The numbers that follow are not calculations or measurements: all are machine-learned estimates of what the specified method would give. Some random noise has been added.

With exchange and correlation described by estimated r2SCAN+rVV10, the relaxed separation work (lower of the values for leaving the impurity on the film or on the substrate) for an interface holding Al at an areal density of 13.7 nm^-2 between Co(0001) and fluorite-type ThO2(111) (remark: this method failed a lab check: a work of adhesion's change between two substrates) is 0.8 J/m2.
Property: work of separation (relaxed, with the impurity staying on whichever surface gives the lower energy); system: HfSiO4(101) (zircon structure) covered first with F at a dose of 1.4e15 cm^-2 and then with Nb(110) (remark: this method failed a lab check: a work of adhesion's change between two substrates); estimated r2SCAN+rVV10 value: 0.5 J/m2.
When Br at a site normally held by Ge and P on the Ge sublattice on neighbouring sites in SiGe, ordered as zinc blende (the real alloy is random) is treated with estimated HSE06, the binding energy (drop in energy from two distant neutral defects to one neutral pair) is about 1.21 eV.
The estimated r2SCAN number for the dopant segregation energy of the Fe_i defect at the plane of contact between AuCu and Ge(110) (remark: an idealized interface) is -2.0 eV.
With exchange and correlation described by estimated HSE06, the pair binding energy (energy of the isolated neutral defects minus that of the neutral pair) for the first-neighbour pair formed by the O vacancy and one Y atom in place of a host Zn atom in wurtzite ZnO is -0.2 eV.
The entry for the LaB6/Si(001) heterointerface hosting the Sc_i defect (remark: an idealized interface) records the estimated r2SCAN segregation energy (energy change on moving the dopant from inside the semiconductor to its most stable interface site) as about -1.9 eV.
The estimated HSE06 number for the pair binding energy (neutral charge states, negative if unbound) of the nearest-neighbour configuration of S on the O sublattice and an extra vanadium atom between lattice sites in HfO2 (P21/c) is about 0.6 eV.
System: the H-on-C substitution directly beside interstitial Pt in 4H-SiC (remark: all defects neutral); functional: estimated HSE06; pairwise binding energy: about 6.51 eV.
System: the Al(001)/rutile-type TiO2(110) stack with a sheet density of 1.4e15 Cr atoms per cm² between the layers (remark: this method failed a lab check: a work of adhesion's change between two substrates); functional: estimated r2SCAN+rVV10; relaxed separation energy per unit area: 2.2 J/m2.
The short answer is that the estimated r2SCAN+rVV10 relaxed work of separation for Mo2C(101) (ζ-Fe2N structure) coated with Co(0001), with 8.3e14 C atoms per square centimetre at the boundary (remark: this method has passed no lab check, and failed one on pairs that react) is 3.81 J/m2.
Estimated HSE06 predicts the binding energy (neutral pair relative to its separate neutral parts, positive if bound) for one Na atom in an interstitial position in the first coordination shell of Cd substituting for Al in AlN to be about 5.1 eV.
The short answer is that the estimated HSE06 binding energy (separated minus paired, all defects neutral) for Zr occupying one Ge site adjacent to Y substituting for Ge in SiGe (F-43m) is about 1.5 eV.
What does estimated HSE06 give for the neutral-interstitial binding energy of N at an interstitial site trapped by a cluster of two Zn substituted next to a vacancy in Si? about 4.03 eV.
The value we adopt for the estimated r2SCAN bulk-to-interface transfer energy (dopant energy at the best interface site minus that in the semiconductor) of TiIr on Si(110) with the P-on-Si substitution at the interface (remark: an idealized interface) is -1.0 eV.
The estimated r2SCAN value of the segregation energy (minimum dopant energy over interface sites minus its energy within the semiconductor) for one In atom in place of a host Si atom at the CoSi (FeSi type)/Si(111) interface (remark: an idealized interface) is about -1.17 eV.
